Neither calculated nor measured, every value below is a machine-learned model's estimate of what the named method would find. Some random noise has been added.

Question: For the In_Ge substitutional defect next to substitutional F on the Ge site in Ge, what is the defect-pair binding energy (all species neutral, positive for attraction) in estimated HSE06? Answer: about 1.62 eV.
Note that the estimated r2SCAN+rVV10 interfacial work of separation (both surfaces relaxed, impurity retained by the one that binds it more strongly) for BaO-ended cubic perovskite-type BaTiO3(001) covered first with 9.5e14 Ti atoms per square centimetre and then with Fe(110) (remark: this method failed a lab check: a work of adhesion's change between two substrates) is 1.11 J/m².
Entry for a single Ag interstitial at the Si(001) face beneath a layer of ScSb (remark: an idealized interface): estimated r2SCAN segregation energy per dopant atom = -2.1 eV.
Within estimated HSE06, the neutral-pair binding energy (positive when the pair is more stable than its separate neutral parts) for the C interstitial as a nearest neighbour of the Fe_i defect in SnO2 (P42/mnm) comes to 1.9 eV.
Checked the estimated r2SCAN dopant segregation energy (positive if the dopant prefers the semiconductor interior to every interface site) for the TaRh3 (relaxed from COD 1537859)/Si(110) interface with an interstitial vanadium atom (remark: an idealized interface) and got -2.51 eV.
The estimated r2SCAN functional places the dopant segregation energy (best interface site relative to the semiconductor interior, negative if the interface is preferred) for Sb on the Si sublattice at the interface between Mo3Si and Si(111) (remark: an idealized interface) at -0.43 eV.
According to estimated HSE06, the pairwise binding energy for Cl on the O sublattice in the first coordination shell of one S atom in place of a host O atom in Si2N2O (Cmc21) (remark: all defects neutral) equals -0.1 eV.
For B-ended HfB2(0001) (aluminium diboride structure) coated with Al3Sc(111), with 6.3e14 N atoms per square centimetre at the boundary (remark: this method has passed no lab check, and failed one on pairs that react), the estimated r2SCAN+rVV10 film-substrate work of separation (including relaxation, with the impurity remaining on the surface where it is more stable) is 2.69 J/m2.
Estimated HSE06 predicts the pair dissociation energy (energy needed to split the neutral pair into isolated neutral defects) for SiGe, ordered as zinc blende (the real alloy is random) containing a single O interstitial and Br on the Ge sublattice as nearest neighbours to be 2.6 eV.
The predicted pair dissociation energy (energy needed to split the neutral pair into isolated neutral defects) for a defect pair in GaN with As substituting for N next to a single Hf atom replacing Ga, using estimated HSE06, is 0.18 eV.
In estimated HSE06, the complex binding energy (sum of the two neutral formation energies minus that of the neutral pair) associated with a pair of adjacent defects in silicon comprising P on the Si sublattice and one Mg atom in place of a host Si atom is 2.0 eV.
